A fitted model's guesses (not calculations)

[ML-GGA-PBEsol] Cu₄GeAu₃ (P2/m): electrical resistivity at 300 K = 9.3 uOhm cm
[ML-r²SCAN] Ti2Ni-type Mg₂Pd: enthalpy of formation = -0.51 eV per atom
[ML-r²SCAN] YPd₂PtB (P4mm): electrical resistivity at 300 K = 10.0 uOhm cm
[ML-HSE] CuHgO2 (I41/a): ε_∞ = 5.52